LaZn4 (Cmcm) was studied in ML-DFT-r2SCAN, where its wavelength at the reflectance minimum equals 552 nm.
KCo2P2 (I4/mmm) was studied in ML-r2SCAN+rVV10, where its wavelength at the reflectance minimum equals 447 nm.